ML-HSE06 predicts that a (1 1 -1)-oriented C16H10O5 surface (Pc, No. 7) (from the bulk band edges) has an E_vac − E_VBM of 6.25 eV. ML-r2SCAN gives a (0 1 0)-oriented SrB2O4 surface (Cc, No. 9) (from the bulk band edges) an E_vac − E_VBM of 6.70 eV. ML-r2SCAN predicts that the (11-1) surface of Ga8GeSi7O28 (P1) (from the bulk band edges) has an E_vac − E_VBM of 8.70 eV. ML-HSE06 predicts that a (0001)-oriented K2BaMnV2O8 surface (P-3m1, No. 164) (from the bulk band edges) has an E_vac − E_VBM of 5.05 eV. ML-HSE06 gives a (1 3 1)-oriented Y2(CO2)3 surface (C2/m, No. 12) (from the bulk band edges) an E_vac − E_VBM of 6.76 eV. ML-r2SCAN+U gives the (-1 1 1) face of BiMnO(AsO4) (P-1, No. 2) (from the bulk band edges) an E_vac − E_VBM of 6.14 eV. ML-HSE06 gives a (10-10)-oriented Li2YBiTe surface (P-3m1, No. 164) (from the bulk band edges) an E_vac − E_VBM of 3.66 eV. ML-r2SCAN+rVV10 gives the (130) surface of RbK2AlAs2 (Ibam) (from the bulk band edges) an E_vac − E_VBM of 2.32 eV. ML-HSE06 predicts that a (0 4 1)-oriented Ag2B2Se3S surface (C2, No. 5) (from the bulk band edges) has an E_vac − E_VBM of 5.88 eV. ML-HSE06 predicts that the (10-1) surface of Sr3Ga2P4 (C2/c) (from the bulk band edges) has an E_vac − E_VBM of 3.86 eV. ML-r2SCAN gives the (102) surface of Ca2Ti3Cd4Ru2O17 (P2) (from the bulk band edges) an E_vac − E_VBM of 6.04 eV. ML-HSE06 predicts that a (11-23)-oriented FeSeF7 surface (R3c, No. 161) (from the bulk band edges) has an E_vac − E_VBM of 10.48 eV. ML-HSE06 predicts that a (0 1 1)-oriented Ag2POF5 surface (Imm2, No. 44) (from the bulk band edges) has an E_vac − E_VBM of 7.80 eV. ML-r2SCAN+rVV10 predicts that a (1 0 0)-oriented CaZnBr4 surface (Pnma, No. 62) (from the bulk band edges) has an E_vac − E_VBM of 7.66 eV. ML-HSE06 predicts that the (100) surface of NH4Rb5Zn4Sn5S17 (I-4m2) (from the bulk band edges) has an E_vac − E_VBM of 5.69 eV. ML-HSE06 predicts that a (1 1 1)-oriented Ti2Fe4AlSb surface (P4/mmm, No. 123) (from the bulk band edges) has an E_vac − E_VBM of 4.22 eV. ML-HSE06 gives a (1 1 3)-oriented EuBi2O4I surface (P4/mmm, No. 123) (from the bulk band edges) an E_vac − E_VBM of 6.23 eV. ML-r2SCAN gives a (1 1 1)-oriented Ag2PdO2 surface (C2/m, No. 12) (from the bulk band edges) an E_vac − E_VBM of 5.39 eV. ML-HSE06 gives the (100) surface of SnTa2O6 (C2/c) (from the bulk band edges) an E_vac − E_VBM of 5.52 eV. ML-r2SCAN predicts that a (1 1 1)-oriented TaNbN4 surface (C2/m, No. 12) (from the bulk band edges) has an E_vac − E_VBM of 5.55 eV. ML-HSE06 gives the (010) surface of Tm2SiO5 (P21/c) (from the bulk band edges) (remark: 4f levels left out) an E_vac − E_VBM of 8.14 eV. ML-r2SCAN+rVV10 gives a (1 1 0)-oriented Al2TeO2 surface (I41md, No. 109) (from the bulk band edges) an E_vac − E_VBM of 5.69 eV. ML-r2SCAN+U gives a (1 1 0)-oriented LiBeTiF7 surface (P213, No. 198) (from the bulk band edges) an E_vac − E_VBM of 10.84 eV. ML-r2SCAN+rVV10 predicts that a (1 0 -1)-oriented BaGeS3 surface (P21/c, No. 14) (from the bulk band edges) has an E_vac − E_VBM of 5.27 eV. ML-HSE06 gives a (0 0 1)-oriented Cs3KSnO4 surface (P-1, No. 2) (from the bulk band edges) an E_vac − E_VBM of 3.80 eV. ML-HSE06 predicts that a (01-12)-oriented InBO3 surface (R-3c, No. 167) (from the bulk band edges) has an E_vac − E_VBM of 9.06 eV. ML-HSE06 gives the (11-1) surface of K2GeSe3 (C2/m) (from the bulk band edges) an E_vac − E_VBM of 5.07 eV. ML-HSE06 gives the (110) surface of MgThSe3 (Cmcm) (from the bulk band edges) an E_vac − E_VBM of 6.06 eV. ML-HSE06 gives a (1 0 1)-oriented Ge2Se5 surface (C2, No. 5) (from the bulk band edges) an E_vac − E_VBM of 6.14 eV. ML-HSE06 predicts that a (0 1 0)-oriented Ni3PtSe3O14 surface (P1, No. 1) (from the bulk band edges) has an E_vac − E_VBM of 9.33 eV. ML-r2SCAN gives the (11-1) surface of C8H10N8O4Zn2 (C2/c) (from the bulk band edges) an E_vac − E_VBM of 7.12 eV. ML-r2SCAN gives a (1 0 2)-oriented Cu2WS4 surface (I-42m, No. 121) (from the bulk band edges) an E_vac − E_VBM of 5.75 eV.